## tetragonal AgLi2PS4 (space group I-42m)
ML-r²SCAN results
Debye temp. (from avg. phonon frequency): 495 K

## orthorhombic GaLa7O12 (space group I212121)
ML-r²SCAN results
Debye temp. (from avg. phonon frequency): 509 K

## Ca3LuRu2O9 (space group P63/mmc)
ML-r²SCAN results
Debye temp. (from avg. phonon frequency): 631 K

## BiPd2Se3 (space group P-3m1)
ML-r²SCAN+rVV10 results
Debye temp. (from avg. phonon frequency): 248 K

## hexagonal Br7ClFr2Rb2Th (space group P63mc)
ML-r²SCAN+rVV10 results
Debye temp. (from avg. phonon frequency): 156 K

## NbOBr3 (space group Cmcm)
ML-r²SCAN+rVV10 results
Debye temp. (from avg. phonon frequency): 380 K

## monoclinic LaScSe3 (space group P21/m)
ML-r²SCAN+rVV10 results
Debye temp. (from avg. phonon frequency): 272 K

## tetragonal BaGa4O12Sb2 (space group I4/m)
ML-r²SCAN results
Debye temp. (from avg. phonon frequency): 735 K

## tetragonal Br4Cd3I2 (space group P42212)
ML-r²SCAN+rVV10 results
Debye temp. (from avg. phonon frequency): 176 K

## cubic MgO2V (space group Fd-3m)
ML-r²SCAN+U results
Debye temp. (from avg. phonon frequency): 719 K

## cubic Nb3Zn (space group Pm-3n)
ML-r²SCAN results
Debye temp. (from avg. phonon frequency): 281 K

## monoclinic Bi2OS2 (space group C2/m)
ML-r²SCAN+rVV10 results
Debye temp. (from avg. phonon frequency): 380 K

## orthorhombic CoCsSe3Sn (space group Cmcm)
ML-r²SCAN+rVV10 results
Debye temp. (from avg. phonon frequency): 231 K

## orthorhombic AgCd3Ni2 (space group Pmma)
ML-r²SCAN results
Debye temp. (from avg. phonon frequency): 245 K

## trigonal Ge2O6Zr (space group P-31m)
ML-r²SCAN results
Debye temp. (from avg. phonon frequency): 805 K

## NaBa2ReO6 (space group Fm-3m)
ML-r²SCAN results
Debye temp. (from avg. phonon frequency): 589 K

## orthorhombic Na2S3 (space group Cmc21)
ML-r²SCAN+rVV10 results
Debye temp. (from avg. phonon frequency): 364 K

## rhombohedral CdMnS2 (space group R3m)
ML-r²SCAN results
Debye temp. (from avg. phonon frequency): 355 K

## monoclinic CuMgS3Y (space group P21/m)
ML-r²SCAN results
Debye temp. (from avg. phonon frequency): 381 K

## CuFeS2 (space group P-42m)
ML-r²SCAN results
Debye temp. (from avg. phonon frequency): 402 K

## TbNiIn2 (space group Cmcm)
ML-r²SCAN results
Debye temp. (from avg. phonon frequency): 232 K

## tetragonal AgCu2MnSe4 (space group I-42m)
ML-r²SCAN results
Debye temp. (from avg. phonon frequency): 258 K

## rhombohedral NbO3Sn (space group R3m)
ML-r²SCAN results
Debye temp. (from avg. phonon frequency): 603 K

## MgBeSn2As4 (space group I-4)
ML-r²SCAN+rVV10 results
Debye temp. (from avg. phonon frequency): 391 K